These calculated values have been blurred a little, so none is exact.

The approximate r²SCAN+rVV10 with HSE06 band edges number for the ΔE_v (HfNBr relative to WTeSe) of monolayer WTeSe stacked on monolayer HfNBr (remark: this method failed a lab check: barrier for holes) is about -2.0 eV.
Approximate HSE06 complex binding energy (E_F = E_v + E_g/2, positive means attraction) for Ga on As's site next to interstitial H in zinc-blende GaAs (F-43m): 2.04 eV.
For Cu migration by the interstitial mechanism in LiTaO3 (R3c, rhombohedral, charge +1), the approximate HSE06 2D migration barrier in the (0 0 1) plane is about 1.06 eV.
For the per-defect segregation energy of a Σ5(310) grain boundary in molybdenum with sulfur atoms occupying interstices 1 and 3, approximate r²SCAN (Ansatz, on a learned potential's structure, coarse mesh) yields -2.22 eV.
In approximate PBE0, the E(-2/0) - E_VBM associated with a complex of Ca substituting for Hf and Si substituting for Hf in monoclinic HfO₂ (#14) (remark: the host may rearrange around Ca_Hf–Si_Hf(0)) is 1.68 eV.
The approximate HSE06 prediction for the E(solute at interface) − E(solute in bulk Si₀.₅Ge₀.₅) of As in place of Ge or Si at the interface of Si0.5Ge0.5 on Si(110) (1.19×10¹⁴ per cm²) (remark: the alloy is an ordered stand-in) is about -0.07 eV.
For tin replacing silicon at site 1 (surrounded by 3 Ti and 3 Si) in atomic plane 1 of sample 11 of an amorphous Ti₀.₅₀Si₀.₅₀ contact on silicon, the approximate HSE06 (Ansatz, unrelaxed, spin orbit: False) bulk-to-site segregation energy is about -0.56 eV.
If approximate PBE0 is used for a complex of C substituting for Al and an O self-interstitial in alpha-Al₂O₃ (#167) (remark: some electrons of C_Al–O_i(-5) may be the host's own; C_Al–O_i(-5) may not be converged; C_Al–O_i(-7) is lower with its parts further apart; the host may rearrange around C_Al–O_i(-7); some electrons of C_Al–O_i(-7) may be the host's own; C_Al–O_i(-7) may not be converged), the resulting E(-7/-5) - E_VBM is 8.40 eV.
Approximate HSE06 predicts the complex binding energy (neutral defects, positive means attraction) for a complex of B substituting for Ga and Li substituting for Ga in GaN to be about 1.0 eV.
For a system consisting of the SrY₂O₄ (001)/Rb₂TeCl₆ (100) heterojunction, the approximate r²SCAN+rVV10 with HSE06 band edges ΔE_v (SrY₂O₄ relative to Rb₂TeCl₆) is about 0.62 eV.
Going by approximate r²SCAN+rVV10, the work of separation without relaxation for monolayer HfSe2 on NiTe2 should be about 0.1 J m⁻².
If you need the complex binding energy (Al_{Ti} (q = +1) + Nb_{Ti} (q = +1) -> (Al_{Ti}–Nb_{Ti}) (q = +2), positive means attraction) for a complex of Al substituting for Ti and Nb substituting for Ti in anatase TiO₂ (remark: the host may rearrange around Al_Ti–Nb_Ti(+2); the host may rearrange around Al_Ti(+1)), approximate HSE06 gives 0.16 eV.
System: Vac_{Sn}-mediated La_{Sn} diffusion in rutile SnO₂ (q = -5) (remark: The guest and the vacancy have formal charges of one sign, so they may repel, and be kept together only by the definition); functional: approximate HSE06; highest saddle-point energy for solute jumps: about 1.09 eV.
